A fitted model's guesses (not first-principles results):

Formula; Space group; Method; Result
Zr6Fe16Ga7Si; Fm-3m, cubic; ML-r2SCAN, quasi-harmonic to first order; mean linear thermal expansion at 300 K by r2SCAN 9.2 10⁻⁶/K
NiV2Te5; Cmcm, orthorhombic; ML-r2SCAN+rVV10, quasi-harmonic to first order; mean linear thermal expansion at 300 K by r2SCAN 14.7 10⁻⁶/K
Ca2TiO4; I4/mmm; ML-r2SCAN, quasi-harmonic to first order; mean linear thermal expansion at 300 K by r2SCAN 12.1 10⁻⁶/K
Hf3Ti8B2N8; Fm-3m, cubic; ML-r²SCAN; mean linear thermal expansion at 300 K 6.6 ppm/K